Predictions of a model fitted to DFT for possibly hypothetical materials

C18H32N4O4 (P-1) was studied in ML-r2SCAN+rVV10, where its energy separation between the two highest valence bands equals 0.027 eV.